Q: What does ML-r2SCAN+rVV10 give for a neutral Se vacancy in FeBSe₃ [No. 121] (Se-rich limit)?
A: The formation energy is 2.20 eV.

Task: estimate the ML-r²SCAN result for amorphous Si67La20Zr13 oxynitride with 5% N (remark: a learned potential made the glass).
Answer: static dielectric constant 9.5

Task: estimate the ML-DD-RSH-CAM result for an interstitial H atom in TlCd(NO₂)₃ [No. 146] (remark: further charges may be stable).
Answer: transition level above valence band (+1/0) 3.01 eV

Q: What does ML-r2SCAN+rVV10 give for a dilute Hf solute in antimony (Sb) [No. 166]?
A: The heat of solution from its element is 0.71 eV.

Q: What does ML-r2SCAN+rVV10 give for a bilayer of V₂CS₂ (remark: this method failed a lab check)?
A: The work of separation is 0.401 J/m².

Q: What does ML-r²SCAN give for KNaCaSiSe₄ [No. 24]?
A: The mean lattice thermal conductivity with one isotope of each element at 300 K by the Boltzmann equation in r2SCAN is 0.94 W/(m K).

Q: What does ML-GGA-PBEsol give for the SrLaMgGa₂ (010) surface [No. 31]?
A: The work function is 2.50 eV.

Q: What does ML-r2SCAN+rVV10 give for a-Si₀.₇₉Ta₀.₁₉P₀.₀₂Ox (remark: a learned potential made the glass)?
A: The density is 3.25 g/cm³.

Task: estimate the ML-r²SCAN result for the Ca₃Sn₂O₇ (001) surface [No. 139] (from the bulk band edges).
Answer: ionization potential 5.21 eV

Task: estimate the ML-r2SCAN+U and HSE06 result for In₂CrF₅ [No. 12].
Answer: static dielectric constant 20.9

Q: What does ML-r2SCAN+U give for C₆H₁₂MnO₁₄P₂ [No. 2]?
A: The hole mass is 16.5 m_e.

Task: estimate the ML-r²SCAN result for Ba5Al10In4Au6 [P4].
Answer: plasma frequency 3.12 eV

Task: estimate the ML-r²SCAN result for HfSn2GeO8 [I-42m] (at 300 K).
Answer: isotopically pure lattice thermal conductivity 13.3 W/(m K)

Q: What does ML-r²SCAN give for a neutral O vacancy in strontium arsenate (Sr₃(AsO₄)₂) [No. 14] (O-rich limit)?
A: The formation energy is 2.58 eV.

Task: estimate the ML-r2SCAN with HSE06 band edges result for Ti-site Co in Zn₂Ti₃O₈ [No. 12] (remark: further charges may be stable).
Answer: transition level above valence band (+1/0) 0.85 eV

Task: estimate the ML-r²SCAN result for the ordered Pa₃Al₁.₅Ga₁.₅Fe₂ (100) surface [No. 2].
Answer: work function 3.80 eV

Task: estimate the ML-r2SCAN+rVV10 result for a film of Bi₂Ti₄O₁₁(100) (C2/c) on Li₂O(111) (Fm3̄m) (remark: this method failed a lab check).
Answer: work of separation 0.65 J/m²

Q: What does an ML model of the study of a defect (r2SCAN+rVV10, against HSE06's band edges) give for an interstitial F atom in Ag₂SnTe₂Se [No. 36] (remark: further charges may be stable)?
A: The defect's formation energy in mid-gap, under the growth that favours it is 0.73 eV.

Task: estimate the ML-r²SCAN result for ZnGeTe₂ [No. 14].
Answer: electronic permittivity 11.2

Q: What does ML-r²SCAN give for a neutral Cu vacancy in Li3SrCuS3 [R3m] (Cu-rich)?
A: The formation energy is 0.41 eV.

Task: estimate the ML-r²SCAN result for the (11-22) surface of Nb2V4O9 [P-3c1] (from the bulk band edges).
Answer: ionization potential 3.60 eV

Task: estimate the ML-r²SCAN result for amorphous Ti84Ge16 oxide (remark: a learned potential made the glass).
Answer: static dielectric constant 24.4

Q: What does ML-HSE give for BaSn₂O₄ [No. 74]?
A: The electronic permittivity is 4.67.

Q: What does ML-r²SCAN give for K₂IrO₄ [No. 12] (remark: without LO-TO splitting)?
A: The highest zone-center phonon frequency is 813 cm⁻¹.

Q: What does ML-r2SCAN+rVV10 give for the ML phosphorene/Nb₂CS₂ interface?
A: The unrelaxed work of separation is 0.33 J/m².

Task: estimate the ML-r2SCAN, quasi-harmonic to first order result for CsYO₂ [No. 194].
Answer: mean linear thermal expansion at 300 K by r2SCAN 12.1 10⁻⁶/K

Task: estimate the ML-r²SCAN result for a-As₀.₄₉Ge₀.₂₇Te₀.₂₄ (remark: a learned potential made the glass).
Answer: static dielectric constant 20.0

Task: estimate the ML-HSE result for Sb-site Sn in Na₃SbO₃ [No. 217] (remark: further charges may be stable).
Answer: transition level above valence band (0/-1) 1.87 eV

Task: estimate the ML-HSE06 + spin-orbit coupling result for the CdSe/In₀.₈₁₂₅Al₀.₁₈₇₅As₀.₈₁₂₅Sb₀.₁₈₇₅ heterojunction (substrate: InP₀.₆₈₇₅Sb₀.₃₁₂₅(001)) (remark: this method failed a lab check).
Answer: hole barrier from the first layer into the second -0.91 eV

Q: What does ML-HSE give for Na8In3Ag12B2S40 [P4mm]?
A: The estimated band gap is 0.00 eV.

Task: estimate the ML-r²SCAN result for the BaZnSnSe₄ (010) surface [No. 43].
Answer: ionization potential 5.47 eV

Q: What does ML-r²SCAN give for the a-Al₂O₃–Be₃V interface, with 4.5 interfacial O atoms per nm² (remark: a learned potential made the glass)?
A: The unrelaxed work of separation is 2.42 J/m².